Estimates for ideal, clean interfaces

| Formula | Theory | Remark | Result |
|---|---|---|---|
| L12 NbIr3(110)/AlB2-type YSi2(10-10) interface | ML-estimated r²SCAN+rVV10 | - | work of separation (WoS) 4.82 J/m^2 |
| rhombohedral Ti8C5(01-12)/orthorhombic Ag3Sn(001) interface | ML-estimated r²SCAN+rVV10 | - | work of separation (WoS) 2.26 J/m^2 |
| Pm-3n Mo3Ga(100) on P41212 SiO2(001) | ML-estimated r²SCAN+rVV10 | this method failed a lab check: work of separation | work of separation (WoS) 3.2 J/m^2 |
| tetragonal Sr2TiO4(001)/tetragonal GeO2(100) interface | ML-estimated r²SCAN+rVV10 | - | work of separation (WoS) 0.55 J/m^2 |
| Fm-3m ThN(100) on P63/mmc Nd(0001) | ML-estimated r²SCAN+rVV10 | - | work of separation (WoS) 1.8 J/m^2 |
| WC-type MoP(0001)/orthorhombic BaTiO3(100) interface | ML-estimated r²SCAN+rVV10 | this method failed a lab check: work of separation | work of separation (WoS) 3.2 J/m^2 |
| antiperovskite Ti3AlN(100)/B2 PrMg(110) interface | ML-estimated r²SCAN+rVV10 | - | work of separation (WoS) 2.04 J/m^2 |
| fcc Ag(111)/cubic CsCl(110) interface | ML-estimated r²SCAN+rVV10 | this method failed a lab check: work of separation | work of separation (WoS) 0.39 J/m^2 |
| fcc Al(110)/orthorhombic LaAsTe(001) interface | ML-estimated r²SCAN+rVV10 | this method failed a lab check: work of separation | work of separation (WoS) 0.99 J/m^2 |
| hexagonal Ti2AlC(0001)/tetragonal CoSn2(110) interface | ML-estimated r²SCAN+rVV10 | - | work of separation (WoS) 3.53 J/m^2 |
| hexagonal YGa2(0001)/NaCl-type ThGe(100) interface | ML-estimated r²SCAN+rVV10 | - | work of separation (WoS) 1.95 J/m^2 |
| tetragonal Sr4As2O(001)/rhombohedral KPrTe2(10-14) interface | ML-estimated r²SCAN+rVV10 | - | work of separation (WoS) 0.82 J/m^2 |
| orthorhombic LaRh(010)/hexagonal Hf5Ge3(10-10) interface | ML-estimated r²SCAN+rVV10 | - | work of separation (WoS) 2.7 J/m^2 |
| orthorhombic Cu2GeTe3(010)/monoclinic Ba2ZnO3(001) interface | ML-estimated r²SCAN+rVV10 | this method failed a lab check: work of separation | work of separation (WoS) 0.91 J/m^2 |
| Al(001)/YVO4(100) | ML-estimated r²SCAN+rVV10 | this method failed a lab check: a work of adhesion's change between two substrates | interfacial cleavage energy 0.78 J/m^2 |
| B27-TiB(001)/cubic ZnSe2(100) interface | ML-estimated r²SCAN+rVV10 | this method failed a lab check: work of separation | work of separation (WoS) 3.06 J/m^2 |